Rough figures, taken from calculations and perturbed at random

{"formula": "monoclinic HfO2", "sg": "P21/c", "case": "Al_Hf-In_Hf complex", "xc": "approximate HSE06", "pair binding energy for a Fermi level at the conduction band's bottom [eV]": -0.11}